Estimates, from a fitted model

# ML-estimated bandgap [eV]; ML-estimated indentation hardness [GPa]; ML-estimated modulus of rigidity [GPa]; ML-estimated Young's modulus [GPa]
BeSiF6, 11.6, 3.94, 32, 65
Hf0.08Ti0.92S2, 0.79, 1.67, 29, 68
TmSr4AsO, 0.63, 2.35, 24, 57
Cu0.24Pd0.08Bi2O3, 2.0, 3.46, 27, 70
Cu1.92Rb0.08S4SiZn [Pmn2_1], 3.0, 3.83, 34, 90
Sr0.95Ba0.05V5O7 [P2_1/m], 0.04, 10.8, 80, 204
Pt2CsI9, 1.0, 0.81, 6.4, 16.7
Tb(CuS)3, 1.6, 2.62, 34, 87